{"formula": "orthorhombic Sr₃BCAsCl₂", "sg": "#62", "xc": "ML-r2SCAN meta-GGA", "me* [m₀]": 0.76}